R3m BaTiO3(11-20) on Pnma NdGaO3(100), fit 2 was studied in ML-r2SCAN+rVV10 (remark: this method failed a lab check), where its work of separation equals 2.92 J/m².
Within ML-HSEsol, K3Rb18In3Br2Cl28 in P1 is found to have a predicted band gap of 4.66 eV.
Within ML-DFT-r2SCAN, a trigonal CaHfHo2Os4Re4(11-20) slab in P3m1 is found to have a surface energy of 2.38 J/m².
InSb/Mg0.5Cd0.5S0.9375Se0.0625 on InP(001) was studied in ML-HSE06 + SOC (remark: this method failed a lab check), where its hole barrier from the first layer into the second equals 2.54 eV.
tetragonal NaO8SmW2 in I-4 was studied in ML-DFT-HSE06 (remark: 4f levels left out), where its predicted band gap equals 5.53 eV.
Within ML-r2SCAN with HSE06 band edges, C_B in tetragonal B2CS in P-4m2 (in the growth environment that most promotes this defect) (remark: further charges may be stable) is found to have a formation energy with Fermi level in mid gap of 1.47 eV.
Within ML-DFT-r2SCAN, orthorhombic Ge2O10Zn4 in Imm2 is found to have a mean lattice thermal conductivity with one isotope of each element at 300 K by the Boltzmann equation in r2SCAN of 4.8 W/(m K).
Within ML-DFT-r2SCAN, orthorhombic Li2O6TeV in Pnn2 is found to have a hole mass of 12.5 m_e.
tetragonal FeMnNb6 in I4/mmm was studied in ML-DFT-r2SCAN, where its plasma frequency equals 4.53 eV.
Within ML-DFT-r2SCAN, Ca4Be26Sn6Ge3N32 in P-1 is found to have a predicted band gap of 2.87 eV.
Within ML-DFT-r2SCAN, a rhombohedral Cu3O3Y(0001) slab in R-3c is found to have a surface energy of 0.81 J/m².
triclinic Ag2CuO4V in P1 was studied in ML-r2SCAN, without spin-orbit coupling, averaged at 300 K, over all directions, where its mean hole mass equals 2.68 mₑ.
Within ML-DFT-r2SCAN, In0.62Sn0.21Ga0.12Al0.05O1.6 glass (remark: a learned potential made the glass) is found to have a static dielectric constant of 15.1.
Within ML-r2SCAN+rVV10, orthorhombic Fr2P2Si in Ibam (remark: without LO-TO splitting) is found to have a highest zone-center phonon of 483 cm⁻¹.
Ba3Si2As4 in C2/c was studied in ML-DFT-r2SCAN (remark: without LO-TO splitting), where its highest zone-center phonon equals 452 cm⁻¹.
Within ML-r2SCAN with hybrid band edges, amorphous Al0.7Zr0.3O1.2N0.3 on InP (remark: a learned potential made the glass; this method failed a lab check) is found to have an electron barrier of 2.34 eV.
Within ML-r2SCAN+rVV10, tetragonal CuInS2(110) with an orthorhombic PbCl2(001) overlayer (remark: this method failed a lab check) is found to have a work of separation of 0.51 J/m².
hexagonal O3SeW2 in P-6m2 was studied in ML-r2SCAN+D4, where its mean lattice thermal conductivity with one isotope of each element at 300 K by the Boltzmann equation in r2SCAN equals 98 W/(m K).
hexagonal Ca2Ga3Pd in P63/mmc was studied in ML-DFT-r2SCAN, where its phonon-limited resistivity at 300 K equals 24.9 μΩ cm.
a hexagonal AsCdNa(21-30) slab in P63mc was studied in ML-DFT-r2SCAN, where its surface energy equals 0.53 J/m².
amorphous Si69Mg29Ta2 oxynitride with 25% N was studied in ML-DFT-r2SCAN (remark: a learned potential made the glass), where its formation energy equals -2.39 eV/atom.
ZrTi2Nb6 in C2/m was studied in ML-DFT-r2SCAN, where its formation energy equals 0.07 eV per atom.
Within ML-DFT-HSE06, Hf2HgGeP2F8 in P21 is found to have an electronic permittivity of 4.02.
Within ML-r2SCAN+rVV10, single-layer α-In2Se3 (octahedral In down) in contact with Co(10-10) is found to have a unrelaxed work of separation of 3.11 J/m².
orthorhombic Al2GaSr6 in Immm was studied in ML-DFT-r2SCAN, where its shear modulus equals 12.8 GPa.
Within ML-r2SCAN with hybrid band edges, a-SrHfO3 on a single-layer MoSe2 substrate (remark: a learned potential made the glass; this method failed a lab check) is found to have an electron barrier of 3.13 eV.
a rhombohedral AgSe2Tb(10-14) slab in R-3m was studied in ML-DFT-r2SCAN, where its surface energy equals 0.38 J/m².
Within ML-RPBE, a trigonal DyHfO6Sb(2-1-12) slab in P312 is found to have an adsorption energy of H by RPBE of -0.70 eV.
a tetragonal CuNa2S4Sb(110) slab in I-4 was studied in ML-DFT-r2SCAN, where its surface energy equals 0.32 J/m².
orthorhombic AlTiZr in Imma was studied in ML-DFT-r2SCAN, where its bulk modulus equals 109 GPa.
monoclinic Ca2Fe2MoO12Ti2W in P21 was studied in ML-r2SCAN+U, where its bulk modulus equals 174 GPa.
Within ML-r2SCAN+rVV10, rhombohedral Cl3Sc in R-3 (300 K) is found to have an isotopically pure lattice thermal conductivity of 2.45 W/(m K).